Properties predicted by machine learning for known or invented materials (not first-principles results):

[ML-r2SCAN and r2SCAN+rVV10] VAgK2S4 (Fddd, orthorhombic): electronic dielectric constant = 4.55
[ML-HSE06 hybrid DFT] CsTb2Ag3Te5 (Cmcm): electronic dielectric constant = 7.97
[ML-r2SCANh] RbPb6C2Ge4F21 (C2/m, monoclinic): electronic dielectric constant = 2.94
[ML-HSE06 hybrid DFT] K2Rb4Ge2Pd4O15 (P-1, triclinic): electronic dielectric constant = 3.48
[ML-r2SCAN and r2SCAN+rVV10] H16C6SeN4O (P-62c, hexagonal): electronic dielectric constant = 2.67
[ML-r2SCAN meta-GGA] SiSnGe4O12 (R-3m, rhombohedral): high-frequency dielectric constant ε_∞ (r2SCAN) = 3.85
[ML-HSE06 hybrid DFT] zircon-type yttrium vanadate: electronic dielectric constant = 3.76
[ML-HSE06, on the structure from r2SCAN] CsAsN2O7 (C2, monoclinic): high-frequency dielectric constant (HSE06) = 2.38